Estimated by a model fitted to DFT

crystal; case; functional; result
4H-SiC; 1NN complex of a single Be interstitial with one Al atom in place of a host C atom; surrogate HSE06; binding energy of the +1 complex 2.07 eV
θ-Al2O3; nearest-neighbour pair of substitutional Si on the Al site and Lu occupying one Al site; estimated HSE06; equilibrium binding energy at the valence band's top -0.13 eV
m-HfO2; nearest-neighbour pair of the C-on-O substitution and Be occupying one Hf site; estimated HSE06; binding energy of the pair in charge state +4 5.16 eV
wurtzite GaN; C in place of one N atom paired with a Sr atom occupying a Ga site; estimated HSE06; binding energy, neutral complex from neutral partners 0.84 eV